These calculated values have been blurred a little, so none is exact

## baddeleyite-type HfO2, Mg at a Hf site paired with substitutional Nb on the Hf sublattice
approximate HSE06 results
E_B (neutral): 2.52 eV

## 4H-SiC, single F interstitial directly beside C occupying one Si site
approximate HSE06 results
remark: the host may rearrange around C_Si–F_i(0); C_Si–F_i can rearrange into a lower defect
binding energy, neutral complex from neutral partners: 1.12 eV